ML-r2SCAN+rVV10 predicts that CdTe4Zn3 (space group #115) has a Young's modulus of 56 GPa.
ML-r2SCAN+rVV10 gives Sc5Ti5N16 (space group R3) a density of 4.16 g/cm³.
ML-r2SCAN+U predicts that Co2O5P2 (space group #2) has a log moment slope with log volume of 0.03.
ML-DFT-r2SCAN predicts that BaCa3O14Sr2Ti4 (space group #87) has an estimated least direct gap of 2.55 eV.
ML-DFT-r2SCAN predicts that Ru2Si2SrY (space group #99) has a permittivity at 633 nm (ε2) of 14.3.
ML-r2SCAN+U gives O3PTb (space group #62) an isochoric specific heat at 298 K of 0.385 J/(g K).
ML-r2SCAN+rVV10 shifted to the HSE06 gap predicts that LuZnHfN3 (space group Fmmm) has a direct absorption at 589 nm of 0.1 per μm.
ML-r2SCAN+rVV10 predicts that As3GaGe4Li3Rb3 (space group #15) has a highest phonon frequency of 404 cm-1.
ML-DFT-r2SCAN gives Sr2AuSb3 (space group Fmmm) a sunlight absorbed by an opaque piece of 52.9 %.
ML-DFT-r2SCAN predicts that Cu5PdSe5 (space group #3) has an interband ε2 (0.5 eV) of 55.
ML-DFT-r2SCAN predicts that SSe2ZnZr (space group #146) has a zero point energy of 30.2 meV/atom.
ML-r2SCAN with HSE06 band edges predicts that an As dopant on an O site in pectolite (Ca2HNaO9Si3) (at the chemical potential limit most favorable to the defect) (remark: further charges may be stable) has a formation energy with Fermi level at valence band top (charge -1) of 8.46 eV.
ML-optB86b-vdW gives Mg4Ti3Pd (space group Pmma) a magnetic moment of 0.000 μB/atom.
ML-DFT-r2SCAN gives Al4IrY (space group #63) a lowest plasmon of 16.4 eV.
ML-DFT-r2SCAN predicts that LaTa3Ga2Co2O12 (space group Pm) has a mean sound speed of 3.27 km/s.
ML-r2SCAN+rVV10 gives Ta-ended TaN (0001) (tungsten carbide structure) with a CuPd (110) overlayer (remark: this method failed a lab check) a work of adhesion (at most twice the metal's surface energy) of 3.88 J/m².
ML-DFT-r2SCAN predicts that Ni3Pd2Si5 (space group #14) has a unscreened plasma energy of free electrons of 4.06 eV.
ML-DFT-HSE06 gives Y11Pa3O24 (space group P-1) an estimated band gap with spin-orbit coupling of 4.66 eV.
ML-r2SCAN+rVV10 predicts that InTa3O9 (space group P21) has a volume of 12.2 Å³/atom.
ML-r2SCAN+SOC predicts that As6Cs2KMg6Rb3 (space group #8) has a r2SCAN gap with the coupling of 1.29 eV.
ML-r2SCAN+U shifted to the HSE06 gap gives AlBr6Ca2W (space group #12) a direct absorption at 589 nm of 0.0 per μm.
ML-r2SCAN+SOC gives BeC32Ni7O32 (space group #146) a valence spin splitting of 0.01 meV.
ML-r2SCAN+rVV10 with HSE06 band edges predicts that a Ni dopant on a W site in MoSe16W7 (space group #187) (remark: further charges may be stable) has a transition level below conduction band (+1/0) of 1.36 eV.
ML-r2SCAN+rVV10 gives KNiSc4Se9 (space group #12) a hydrostatic bulk modulus of 28 GPa.
ML-DFT-r2SCAN predicts that Ge2Pd2Sr (space group #139) (remark: probably metallic, and in good metals electrons carry most of the heat) has a minimum lattice thermal conductivity of 0.643 W/(m K).
ML-DFT-r2SCAN gives CoGa4Ir3 (space group #229) a longitudinal sound speed of 4.73 km/s.
ML-DFT-r2SCAN gives In5Pt6Sb (space group #12) a reflectance (550 nm) of 57.4 %.
ML-DFT-r2SCAN predicts that Ge4IrRh3Y2 (space group #115) has a width of hyperbolic range of 0.000 eV.
ML-DFT-r2SCAN predicts that C2GaTi4 (space group #63) (remark: probably metallic, and in good metals electrons carry most of the heat) has a minimum lattice thermal conductivity of 1.79 W/(m K).
ML-r2SCAN+D4 gives Au2In3Y (space group #26) a volume of 22.6 Å³/atom.
ML-DFT-r2SCAN gives Be4S5Zn (space group #4) a bulk over shear modulus of 1.56.
ML-DFT-r2SCAN predicts that BiC2Zr3 (space group #194) has a Debye temperature of 407 K.